Neural-network predictions for known or invented materials

We ran ML-DFT (r2SCAN) on 79.5SiO2–20.5Y2O3 glass (mol%) (remark: a learned potential made the glass) and found that its static dielectric constant is 8. We ran ML-DFT (r2SCAN) on 54ZrO2–46TiO2 glass (mol%) (remark: a learned potential made the glass) and found that its static dielectric constant is 26. We ran ML-DFT (r2SCAN) on 29.9Nb2O5–27.6La2O3–42.5TiO2 glass (mol%) (remark: a learned potential made the glass) and found that its static dielectric constant is 25. When amorphous Ta79Ge21 oxynitride with 50% N is calculated with ML-DFT (r2SCAN) (remark: a learned potential made the glass), the static dielectric constant is 22.